Neural-network predictions for materials that may not exist.

## RhF3 (R-3c), selenium-for-fluorine substitution
ML-r2SCAN with HSE06 band edges results
remark: further charges may be stable
ε(0/1+) − Ev: 1.0 eV

## InGaN2 (I-42d), iron-for-gallium substitution
ML-r2SCAN with HSE06 band edges results
remark: further charges may be stable
ε(0/1+) − Ev: 0.6 eV

## C5H7NO (P21/c), native oxygen interstitial
ML-DD-RSH-CAM results
remark: further charges may be stable
ε(0/1+) − Ev: 1.6 eV

## Cu2CdSnS4 (I-42m), indium-for-cadmium substitution
ML-HSE06 results
remark: further charges may be stable
ε(0/1+) − Ev: 1.1 eV

## Zn2OS (I-42d), lithium-for-zinc substitution
ML-r2SCAN with HSE06 band edges results
remark: further charges may be stable
ε(0/1+) − Ev: 0.3 eV

## LiNiSbS3 (P212121), Cu on Ni's site
ML-r2SCAN with HSE06 band edges results
remark: further charges may be stable
ε(0/1+) − Ev: 0.6 eV

## BeZn2In2S6 (P21), In on Be's site
ML-DD-RSH-CAM results
remark: further charges may be stable
ε(0/1+) − Ev: 3.4 eV

## AgCuGa2O4 (P-6m2), silicon-for-gallium substitution
ML-HSE06 results
remark: further charges may be stable
ε(0/1+) − Ev: 1.6 eV

## ZnInAlO4 (Cmcm), tin-for-indium substitution
ML-DD-RSH-CAM results
remark: further charges may be stable
ε(0/1+) − Ev: 4.8 eV

## Mg2TiO4 (P4122), interstitial hydrogen atom
ML-DD-RSH-CAM results
remark: further charges may be stable
ε(0/1+) − Ev: 5.1 eV

## wurtz-stannite Li2CdSnS4, aluminum-for-tin substitution
ML-r2SCAN with HSE06 band edges results
remark: further charges may be stable
ε(0/1+) − Ev: 0.7 eV

## Y2HfS5 (P4/nmm), native hafnium interstitial
ML-HSE06 results
remark: further charges may be stable
ε(0/1+) − Ev: 1.3 eV

## Cs2NaAl3F12 (R-3m), promethium-for-sodium substitution
ML-r2SCAN with HSE06 band edges results
remark: further charges may be stable; 4f levels left out
ε(0/1+) − Ev: 8.0 eV

## C7H3NO4Pb (P21/c), F on O's site
ML-HSE06 results
remark: further charges may be stable
ε(0/1+) − Ev: 2.6 eV

## Ag2ZnSnS4 (I-42m), strontium-for-silver substitution
ML-HSE06 results
remark: further charges may be stable
ε(0/1+) − Ev: 1.3 eV

## Ba3(BO3)As (P63/mmc), Sm on Ba's site
ML-r2SCAN with HSE06 band edges results
remark: further charges may be stable; 4f levels left out
ε(0/1+) − Ev: 2.2 eV

## NaDySe2 (R-3m), arsenic-for-selenium substitution
ML-HSE06 results
remark: further charges may be stable; 4f levels left out
ε(0/1+) − Ev: 0.5 eV

## NaBiO2 (Pna21), Bi vacancy
ML-HSE06 results
remark: further charges may be stable
ε(0/1+) − Ev: 1.0 eV

## Cu3NbTe4 (P-43m), boron-for-tellurium substitution
ML-HSE06 results
remark: further charges may be stable
ε(0/1+) − Ev: 0.1 eV

## In2Se2S (I41md), Cl on Se's site
ML-HSE06 results
remark: further charges may be stable
ε(0/1+) − Ev: 2.0 eV

## Sr3LaN3 (P63/m), lanthanum-on-strontium antisite defect
ML-DD-RSH-CAM results
remark: further charges may be stable
ε(0/1+) − Ev: 1.6 eV

## Zn3Te2S (Cc), S on Zn's site
ML-DD-RSH-CAM results
remark: further charges may be stable
ε(0/1+) − Ev: 0.5 eV

## AgSb3O8 (Ibam), silver-on-antimony antisite defect
ML-HSE06 results
remark: further charges may be stable
ε(0/1+) − Ev: 0.1 eV

## palmierite-type Ba3V2O8, nitrogen-for-oxygen substitution
ML-HSE06 results
remark: further charges may be stable
ε(0/1+) − Ev: 2.1 eV

## RbSb2 (C2/m), Sn on Sb's site
ML-r2SCAN+rVV10 with HSE06 band edges results
remark: further charges may be stable
ε(0/1+) − Ev: 0.0 eV

## YUO4 (I41/amd), vacancy on the yttrium sublattice
ML-r2SCAN with HSE06 band edges results
remark: further charges may be stable
ε(0/1+) − Ev: 0.6 eV

## Rb4ThMo4O16 (C2/c), Nb on Th's site
ML-r2SCAN with HSE06 band edges results
remark: further charges may be stable
ε(0/1+) − Ev: 3.6 eV

## BaSn2HgTe2O12 (P312), native tellurium interstitial
ML-r2SCAN with HSE06 band edges results
remark: further charges may be stable
ε(0/1+) − Ev: 2.9 eV

## ZnZrN2 (P3m1), nickel-for-zinc substitution
ML-r2SCAN with HSE06 band edges results
remark: further charges may be stable
ε(0/1+) − Ev: 0.7 eV

## KZnGaP2 (I-4m2), K vacancy
ML-r2SCAN with HSE06 band edges results
remark: further charges may be stable
ε(0/1+) − Ev: 0.0 eV

## Ba4Sc2O2Se5 (P4/mbm), Sn on Sc's site
ML-HSE06 results
remark: further charges may be stable
ε(0/1+) − Ev: 1.4 eV

## Ba2ZrTiO6 (Fm-3m), Nb on Ti's site
ML-HSE06 results
remark: further charges may be stable
ε(0/1+) − Ev: 3.7 eV